Q: What does ML-r2SCAN meta-GGA give for ZrTa3Ru4 in Pmmm?
A: The bulk modulus is 245 GPa.

Task: estimate the ML-r2SCAN meta-GGA result for BaSO3 in P21/m.
Answer: mean electron mass 1.45 electron masses